compound  symmetry  system  functional  remark  result
In0.125Al0.1875Ga0.6875Sb/In0.125Al0.375Ga0.5Sb heterojunction grown on InAs(110)  -  -  ML-HSE06+SOC  this method failed a lab check  valence band offset (In0.125Al0.1875Ga0.6875Sb relative to In0.125Al0.375Ga0.5Sb) 0.07 eV
GaSb0.5As0.5/Ga0.375Al0.625Sb heterojunction grown on GaSb(001)  -  -  ML-HSE06+SOC  this method failed a lab check  conduction band offset (Al0.625Ga0.375Sb relative to GaAs0.5Sb0.5) 0.90 eV
ZnCoAlO4  Imma  interstitial O  ML-hybrid DFT (HSE06)  further charges may be stable  (0/-1) CTL above the VBM 3.02 eV
thallium indium silver oxide Tl2InAgO3  C2  -  ML-r²SCAN+rVV10  -  hole effective mass 1.02 m₀
non-crystalline Zr0.41La0.4Hf0.19O1.8  -  -  ML-DFT (r2SCAN)  a learned potential made the glass  static dielectric constant 23.8
potassium yttrium plutonium selenide K3Y2PuSe6  P41  -  ML-hybrid DFT (HSE06)  -  formation energy -1.92 eV atom⁻¹
BaSb2O6(10-11) covered by BaNiO3(10-10)  -  -  ML-r²SCAN+rVV10 with HSE06 band edges  -  valence band offset (BaNiO3 relative to BaSb2O6) 1.01 eV
samarium lutetium aluminum oxide SmLu3Al2O9  P21/c  native Lu interstitial  ML-r²SCAN with HSE06 band edges  further charges may be stable; 4f levels left out  (0/-1) CTL above the VBM 5.78 eV
Sr2ScIn2GaS7(010) surface  Cc  from the bulk band edges  ML-DFT (r2SCAN)  -  ionization energy 5.33 eV
Cr(110) on C-terminated WC(0001)  -  -  ML-r²SCAN+rVV10  this method failed a lab check  work of separation (WoS) 6.59 J/m²
hafnium zirconium technetium oxide Hf14ZrTcO32  P1  -  ML-DFT (r2SCAN)  -  formation energy -3.65 eV atom⁻¹
non-crystalline La0.35Hf0.33Sc0.24Al0.08OxNy (N/(N+O) = 0.26)  -  -  ML-r²SCAN+rVV10  a learned potential made the glass  modulus of elasticity 112 GPa
amorphous Ti50Zr33Al17 oxide  -  -  ML-r²SCAN+rVV10  a learned potential made the glass  mass per unit volume 4.40 g/cm³
Hf3Ba on amorphous HfSiO4  -  -  ML-DFT (r2SCAN)  a learned potential made the glass; this method failed a lab check  gate electrode EWF 3.60 eV
monolayer SnS on Sb(0001)  -  -  ML-r²SCAN+rVV10  -  rigid work of separation 0.35 J/m²
cubic La(100)/MoO3(100)  -  -  ML-r²SCAN+rVV10 with HSE06 band edges  this method failed a lab check  Ec − EF at the interface 0.15 eV
La2Ti2O5S2  I4/mmm  Ti on La's site  ML-hybrid DFT (HSE06)  further charges may be stable  (+1/0) CTL above the VBM 1.54 eV
Y4GaSbS9  Aea2  vacant S site  ML-DD-RSH-CAM  further charges may be stable  (+1/0) CTL above the VBM 2.19 eV
intermetallic CeCuPt2  P4/nmm  -  ML-DFT (r2SCAN)  -  compression modulus 134 GPa
antimony trioxide (Sb2O3)  P-1  -  ML-HSE06+D3  -  formation energy -1.33 eV atom⁻¹
TiSi7NiPd3(111) surface  P2/m  -  ML-DFT (r2SCAN)  -  work function φ 4.60 eV
intermetallic Nd5Ir2Pb  I4/mcm  -  ML-hybrid DFT (HSE06)  4f levels left out  estimated energy band gap 0.00 eV
intermetallic ErGa4  Imma  -  ML-DFT (r2SCAN)  4f levels left out  estimated energy band gap 0.00 eV
amorphous Ta72Hf15Pb13 oxide  -  -  ML-r²SCAN with HSE06's shift  a learned potential made the glass; this method failed a lab check  estimated Tauc bandgap Eg 4.50 eV
FZrMn  Cmcm  pair of F_Zr and Zr_F antisite defects, charge: 0  ML-DFT (r2SCAN)  -  E_f (close antisite pair) 2.64 eV
intermetallic Ag6AuNi2  C2/c  pair of Ag_Ni and Ni_Ag antisite defects, charge: 0  ML-DFT (r2SCAN)  -  E_f (close antisite pair) -0.10 eV
monolayer α-In2Se3 (octahedral In down) on Ir(111)  -  -  ML-r²SCAN+rVV10  -  rigid work of separation 1.65 J/m²
Zn0.25Cd0.3125Mg0.4375S/Ge heterojunction grown on Si0.25Ge0.75(110)  -  -  ML-HSE06+SOC  this method failed a lab check  valence band offset (Zn0.25Cd0.3125Mg0.4375S relative to Ge) -2.42 eV
Sr6TeS4  Cmcm  -  ML-r²SCAN+rVV10  -  estimated energy band gap 0.00 eV
potassium aluminum arsenide K6AlAs2  Ibam  -  ML-DFT (r2SCAN)  -  room-temperature resistivity 28.9 μΩ·cm
RbYSi(CN2)4  I-4  -  ML-hybrid DFT (HSE06)  -  estimated energy band gap 5.45 eV
intermetallic CoGaAl2  P63cm  -  ML-DFT (r2SCAN)  -  formation energy -0.29 eV atom⁻¹